Rough figures, taken from calculations and perturbed at random

Q: What does approximate HSE06 give for N at an O site beside N at an O site in Hf0.5Zr0.5O2 in hafnia's polar orthorhombic form, with Hf and Zr in alternate (001) planes (remark: N_O–N_O(+4) may not be converged; the host may rearrange around N_O(+7); N_O(+7) may not be converged)?
A: The binding energy with the Fermi level at the host's own trapped hole's level is -3.21 eV.

Task: estimate the approximate HSE06 result for a complex of O in place of one Se atom and Re at a W site in bulk 2H-WSe2 (remark: the donor level of Re_W is probably too deep).
Answer: binding energy for O_Se(0) + Re_W(+1) → O_Se–Re_W(+1) -0.34 eV

Task: estimate the approximate HSE06 result for a single Ge vacancy paired with a single F atom replacing O at nearest-neighbour distance in quartz-type GeO2 (remark: F_O–v_Ge can rearrange into a lower defect; v_Ge can rearrange into a lower defect).
Answer: defect-pair binding energy for F_O(+1) + v_Ge(-2) → F_O–v_Ge(-1) 3.66 eV

Task: estimate the approximate HSE06 result for N on C's site next to a vacancy of C in 3C-SiC.
Answer: binding energy associated with N_C(+1) + v_C(0) → N_C–v_C(+1) 0.57 eV

Q: What does approximate HSE06 give for the nearest-neighbour configuration of C substituting for Al and a single C atom replacing O in α-Al2O3 (remark: the host may rearrange around C_Al–C_O(+4); a level of C_Al–C_O may be missing)?
A: The binding energy (positive if they attract) (C_Al(+1) + C_O(+3) → C_Al–C_O(+4)) is 3.01 eV.

Task: estimate the approximate HSE06 result for Mg in place of one Hf atom beside substitutional La on the Hf sublattice in baddeleyite-type HfO2 (remark: the host may rearrange around La_Hf–Mg_Hf(-1)).
Answer: association energy for La_Hf(-1) + Mg_Hf(0) → La_Hf–Mg_Hf(-1) 0.76 eV

Task: estimate the approximate HSE06 result for the Cd_Ga-Li_Ga pair in hexagonal GaN.
Answer: binding energy associated with Cd_Ga(-1) + Li_Ga(-1) → Cd_Ga–Li_Ga(-2) -0.6 eV

Task: estimate the approximate HSE06 result for Si on B's site next to a vacancy of B in BN [F-43m].
Answer: binding energy with pair and constituents neutral 5.01 eV

Q: What does approximate HSE06 give for a nearest-neighbor pair of a F interstitial and interstitial F in baddeleyite (ZrO2) (remark: the host may rearrange around F_i–F_i(0); the host may rearrange around F_i(0); F_i can rearrange into a lower defect)?
A: The complex binding energy for total charge 0 is 1.72 eV.

Task: estimate the approximate HSE06 result for a sulfur atom occupying an oxygen site beside indium replacing a gallium atom in β-Ga2O3.
Answer: charge-conserving binding energy for In_Ga(0) + S_O(+2) → In_Ga–S_O(+2) 0 eV

Task: estimate the approximate HSE06 result for a nearest-neighbor pair of Zn at a Si site and a Ga_Si substitution in diamond cubic Si [Fd-3m].
Answer: binding energy when E_F lies at mid-gap 0.56 eV

Task: estimate the approximate HSE06 result for substitutional silicon on the arsenic sublattice paired with a V_Ga vacancy in cubic GaAs (remark: Si_As–v_Ga can rearrange into a lower defect; v_Ga can rearrange into a lower defect).
Answer: binding energy associated with Si_As(-1) + v_Ga(-2) → Si_As–v_Ga(-3) -0.2 eV

Q: What does approximate HSE06 give for the Al_C-P_C pair in diamond?
A: The complex binding energy with E_F at the conduction band's bottom is -1.2 eV.

Q: What does approximate HSE06 give for interstitial H next to interstitial O in beta-Si3N4 [P63/m]?
A: The energy gain upon H_i(+1) + O_i(0) → H_i–O_i(+1) is 0.11 eV.

Task: estimate the approximate HSE06 result for a complex of Na at a Mg site and an extra, interstitial H atom in rock-salt MgO.
Answer: binding energy (Fermi level at the conduction band's bottom) -0.38 eV

Q: What does approximate HSE06 give for Ga on Si's site next to interstitial O in SiGe, ordered as zinc blende (the real alloy is random)?
A: The energy released by the reaction Ga_Si(-1) + O_i(0) → Ga_Si–O_i(-1) is -0.15 eV.

Task: estimate the approximate HSE06 result for Na on Sn's site next to a vacancy of Sn in romarchite (SnO).
Answer: binding energy (positive if they attract) (Fermi level at mid-gap) -0.27 eV

Q: What does approximate HSE06 give for the nearest-neighbour configuration of Si occupying one Ge site and one B atom in place of a host Ge atom in germanium?
A: The binding energy at E_F = the valence band's top is 0.17 eV.

Q: What does approximate HSE06 give for the H_i defect adjacent to one H atom in an interstitial position in Cu2O [Pn-3m]?
A: The energy lowering upon pairing, H_i(0) + H_i(+1) → H_i–H_i(+1) is 1.13 eV.

Q: What does approximate HSE06 give for the first-neighbour pair formed by the F_S substitutional defect and the F-on-S substitution in bulk 2H-MoS2 (remark: F_S–F_S(+2) has its parts in two layers)?
A: The pair binding energy (F_S(+1) + F_S(+1) → F_S–F_S(+2)) is 0.22 eV.

Q: What does approximate HSE06 give for the Na_Zn-V_Zn pair in zinc-blende ZnS [F-43m] (remark: Na_Zn–v_Zn can rearrange into a lower defect)?
A: The binding energy for Na_Zn(-1) + v_Zn(-2) → Na_Zn–v_Zn(-3) is -1.14 eV.

Task: estimate the approximate HSE06 result for Ge on the Al site next to interstitial H in wurtzite AlN [P63mc].
Answer: neutral complex dissociation energy 3.74 eV

Q: What does approximate HSE06 give for Cl occupying one O site in the first coordination shell of a single Sn atom replacing Zn in wurtzite ZnO?
A: The binding energy (positive if they attract) (Cl_O(+1) + Sn_Zn(+1) + e⁻ → Cl_O–Sn_Zn(+1)) is 0.11 eV.